# Neural-network predictions for possibly hypothetical materials (not calculations)

## TmCdPd2PtAu10 (P63/mmc)
ML-r²SCAN results
−ε′/ε″ (633 nm): 0.45

## InP/ZnTe heterojunction, pseudomorphic on GaSb(110)
ML-HSE06 with spin–orbit coupling results
predicted E_g(InP): 0.80 eV

## SrNb2CoSb3 (P21/c)
ML-r²SCAN results
Debye velocity: 2.43 km/s

## AlBi₂₃Ge₂O₄₀ (#1)
ML-r²SCAN results
frequency of the most intense IR-active phonon: 367 cm⁻¹